At the ML-DFT (r2SCAN) level, monoclinic Ba₂Mg₂OPSb [Cm, #8] (at 300 K) shows an isotopically pure κph of 2.92 W/mK.

At the ML-DFT (r2SCAN) level, triclinic Ge₄HgO₂₀Sb₂Zr₃ [P1̄, #2] (temperature: 300) shows a direction-averaged phonon thermal conductivity of the isotopically pure crystal at 300 K from the Boltzmann transport equation with r2SCAN of 3.9 W/mK.